ML estimates for possibly hypothetical materials (not calculations).

compound; symmetry; functional; remark; result
Zr2PdGe2; Pcca; ML-r2SCAN meta-GGA; -; imaginary part of the interband dielectric function at 1.5 eV 24
trigonal Gd2PCl2; #164; ML-r²SCAN+rVV10; -; absolute value of the spin polarization at EF 0 %
monoclinic Sn2NiCuP4S12; #9; ML-r²SCAN+rVV10; -; ZPVE 45 meV/atom
orthorhombic MnCaOSe; #36; ML-r2SCAN meta-GGA; -; maximum integrated spin magnetization within an atomic sphere 3.8 μ_B
triclinic Nb3K2SbO11; #2; ML-r2SCAN meta-GGA; -; sub-bandgap reflectance 0.12
monoclinic WPtMoLi2O8; #6; ML-r²SCAN+U shifted to the HSE06 gap; -; birefringence (λ = 589 nm) 0.4
trigonal MgGePb2F10; #149; ML-r2SCAN meta-GGA; -; band gap Eg neglecting spin-orbit coupling (r2SCAN) 5.4 eV
amorphous Nb52Hf48 oxide; -; ML-r²SCAN+rVV10; a learned potential made the glass; average cation coordination number 6.0
cubic HfMnBa2O6; #225; ML-r²SCAN+U; -; paramagnetic Curie–Weiss temperature -53 K
LaRuO(PO4); P21/c; ML-r²SCAN+U shifted to the HSE06 gap; -; νd 17
Nb2NP; P63/mmc; ML-r2SCAN meta-GGA; -; cV(298 K) 0.35 J g⁻¹ K⁻¹
Na12Li3TaHgF21; P4/mnc; ML-r²SCAN+U; -; electron effective mass along the c axis 3 mₑ